Approximate values: calculated results with some random noise added.

Density functional theory with approximate r²SCAN puts the transition level above valence band (+1/0) for P on Ge's site next to a vacancy of O in alpha-quartz GeO2 (P3121) (remark: P_Ge–v_O(0) is lower with its parts further apart) at about 4.10 eV.
The value we adopt for the approximate r²SCAN transition level above valence band (+3/+2) of the Ga-Fe pair (Ga_i–Fe_Ga) in wurtzite gallium(III) nitride (remark: Fe_Ga–Ga_i(+3) has rearranged away from the named sites; Fe_Ga–Ga_i(+2) has rearranged away from the named sites) is 0.1 eV.
The approximate HSE06 value of the transition level above valence band (+2/+1) for the H-Ca pair (H_i–Ca_Hf) in monoclinic hafnium dioxide (P21/c, No. 14) (remark: the host may rearrange around Ca_Hf–H_i(+2); the host may rearrange around Ca_Hf–H_i(+1)) is -0.37 eV.
[approximate r²SCAN] The transition level above valence band (+1/0) for the vacancy-Cd pair (VGa–CdGa) in wurtzite gallium(III) nitride (remark: Cd_Ga–v_Ga(+1) can rearrange into a lower defect; the host may rearrange around Cd_Ga–v_Ga(+1); Cd_Ga–v_Ga(0) can rearrange into a lower defect; the host may rearrange around Cd_Ga–v_Ga(0); Cd_Ga–v_Ga can rearrange into a lower defect) is about 0.56 eV.
For reference, the approximate HSE06 transition level above valence band (+2/+1) for the Zr-Hf pair (ZrAl–HfAl) in wurtzite aluminium nitride (P63mc, No. 186) is 3.66 eV.
[approximate r²SCAN] The transition level above valence band (-1/-2) for the H-F pair (H_i–F_O) in zircon (ZrSiO4) is about 5.2 eV.
Entry for C on O's site next to interstitial F in monoclinic HfO2 (P21/c) (remark: C_O–F_i(+3) can rearrange into a lower defect; C_O–F_i(+1) can rearrange into a lower defect; C_O–F_i can rearrange into a lower defect): approximate HSE06 transition level above valence band (+3/+1) = 2.81 eV.
